| crystal | symmetry | case | functional | remark | result |
|---|---|---|---|---|---|
| amorphous Tm0.8Si0.2O1.6 on monolayer WS2 | - | - | ML-r²SCAN with hybrid band edges | a learned potential made the glass; this method failed a lab check; 4f levels left out | conduction band offset (insulator minus the semiconductor) 2.9 eV |
| TlTeBr5 | No. 2 | - | ML-r²SCAN+U+rVV10 | - | estimated energy gap 2.1 eV |
| AlAsSb (Sb content 25%)/GaAs heterojunction, coherently strained to (001)-oriented InP | - | - | ML-HSE06 + SOC | this method failed a lab check | valence-band offset (first layer minus the second layer) -0.4 eV |
| Mg2NiAu | No. 123 | - | ML-r²SCAN | - | E_f -0.3 eV atom⁻¹ |
| Ca3Mg3Se3S2O | No. 165 | - | ML-r²SCAN | - | estimated energy gap 3.1 eV |
| Zr3Pb on amorphous SiO2 | - | - | ML-r²SCAN | a learned potential made the glass | rigid work of separation 1.0 J m-2 |
| Ag16Cu8As7NS32 | No. 82 | - | ML-r²SCANh | - | E_f -0.2 eV atom⁻¹ |
| MgGe2As2Cl2 | No. 166 | temperature: 300 | ML-r²SCAN+rVV10 | - | r2SCAN-BTE orientationally averaged lattice thermal conductivity at 300 K in the isotopically pure limit 14 W/mK |